# Neural-network predictions (not simulated directly)

At the ML-r²SCAN level, intermetallic In$_{3}$Ga$_{3}$Sn (P6$_{3}$/m) shows a ΔH$_{f}$ of 0.14 eV/atom.

At the ML-r²SCAN+U level, the thallium cobalt manganese oxide Tl$_{2}$CoMnO$_{6}$ (P2$_{1}$/c) (remark: without LO-TO splitting) shows a highest Γ-point phonon frequency of 608 1/cm.

At the ML-HSE06 level, Si vacancy in Sc2SiO5 (P21/c) (remark: further charges may be stable) shows a trap level E$_{t}$ − E$_{v}$ (+/0) of 1.88 eV.

At the ML-r²SCAN+rVV10 level, HfSeS (P2$_{1}$/m) shows a modulus of elasticity in shear of 25.2 GPa.

At the ML-r²SCAN+rVV10 with HSE06 band edges level, BaTiO$_{3}$ (11$\bar{2}$0) (R3m) on top of SiO$_{2}$ (10$\bar{1}$0) (P3$_{2}$21) shows a valence band offset of the film with respect to the substrate of 1.49 eV.

According to ML-r²SCAN+rVV10 with HSE06 band edges, Fmmm Cs2P3(111) on I4mm Pb2ZrTiO6(110) [perovskite (100)] has a valence band offset of the film with respect to the substrate of 2.04 eV.

According to ML-r²SCAN, Tl in Ni at 800 K has a ΔG$_{seg}$ at grain boundaries of -0.96 eV.

At the ML-r²SCAN+rVV10 level, BeAl$_{2}$O$_{4}$ (101) (olivine type) covered by Co (0001) (remark: this method failed a lab check) shows a reversible work per unit area to separate the interface into two free surfaces of 1.42 J m-2.

According to ML-HSE06, the cesium potassium hafnium oxide CsKHfO$_{3}$ (C2/c) has an estimated energy gap of 5.10 eV.

According to ML-r²SCAN, the protactinium gallium oxide PaGaO$_{3}$ (P$\bar{1}$) has a bulk modulus of 80 GPa.

At the ML-r²SCAN+rVV10 level, N-ended Ta$_{2}$N (0001) (ε-Fe2N type) covered by Tl (0001) (remark: this method failed a lab check) shows a reversible work per unit area to separate the interface into two free surfaces of 0.89 J m-2.

According to ML-r²SCAN, Cu in dilute solid solution in face-centered cubic elemental magnesium has a solution energy relative to the elemental solute of 0.32 eV.